Compound; Space group; Theory; Interband contribution to ε_2 at 1.5 eV
Ru3Ir; No. 139; ML-r²SCAN; 44.6